Estimated by a model fitted to DFT

bixbyite In$_{2}$O$_{3}$ (space group Ia$\bar{3}$, No. 206), substitutional iron on the indium site next to substitutional silicon on the indium site (FeIn–SiIn)
functional: surrogate HSE06 hybrid DFT
remark: shallow levels aren't counted
(+1/0) donor level above the valence band: 2.13 eV

monoclinic HfO$_{2}$, substitutional selenium on the oxygen site next to a hafnium-site vacancy (SeO–VHf)
functional: estimated HSE06 hybrid DFT
binding energy of the complex (Fermi level at the host's own trapped hole's level, > 0 is attractive): 5.1 eV